Estimates, from a fitted model

# ML-estimated heat conductivity [W/(m K)]; ML-estimated ΔH_f [eV/atom]; ML-estimated bulk modulus [GPa]; ML-estimated rigidity modulus [GPa]
BAs0.97Si0.03 [F-43m] | 503, -0.17, 140, 122
CoNi2Te0.4S3.6 | 4.5, -0.47, 90, 39.9
Y3In7Bi2Sb3 | 16, -0.51, 50, 19.6
Ag3CCl7 | 0.34, -0.57, 19, 4.79
SrMgGeO4 | 2.7, -2.8, 90, 45.0
KSbO2 | 2.0, -1.7, 28, 15.6
LiAlS2 (lithium aluminum disulfide) | 10, -1.5, 50, 23.4
Ge3Bi2H3O12 | 2.3, -1.4, 48, 28.8
Sr3GeOsO7 | 2.0, -2.5, 110, 50.1
KDy(WO4)2 | 2.9, -2.7, 110, 39.1
MgSnSb2 | 4.0, -0.21, 44, 17.2
LiClO3 (lithium chlorate) | 1.7, -0.78, 27, 15.5
Ni3TeS6 | 3.5, -0.36, 69, 39.9
Cu3NbS3.94Se0.06 | 3.8, -0.71, 43, 25.3
Sr0.4Eu0.6Al2Se4 | 0.9, -1.5, 37, 20.4
Rb7NiBi4Br15Cl6 | 0.29, -1.4, 16, 7.7
La3Cu | 4.2, -0.11, 30, 11.7
Al3CdSnP5 | 10, -0.50, 76, 40.1
Sr4ErTl3O10 | 1.3, -2.3, 110, 43.4
CoNiI2O7 | 1.7, -0.79, 51, 29.4
LaErYbLuSi4O14 | 3.5, -3.5, 150, 64
LiY0.87Lu0.13F4 | 4.8, -4.1, 80, 35.3
Sr3Ho4O9 | 2.1, -3.6, 120, 61
ordered Mg2Sn0.75Si0.25 [Fm-3m] | 3.7, -0.26, 45, 36.5
MgRb4SO6 | 0.9, -2.2, 38, 16.9
Tm4GeS4 | 2.2, -2.0, 75, 45.0
Sr3GaTa3O12 | 1.4, -3.2, 130, 63
CaTe6O13 | 1.4, -1.4, 44, 24.6
SrSe3 | 1.2, -1.1, 37, 21.6
Zr0.8Nb0.2N [Fm-3m] | 38, -1.8, 250, 159
K2TiO3 (potassium metatitanate) | 2.3, -2.7, 53, 23.7
BaMgSiO4 (barium magnesium orthosilicate) | 2.1, -3.3, 80, 43.5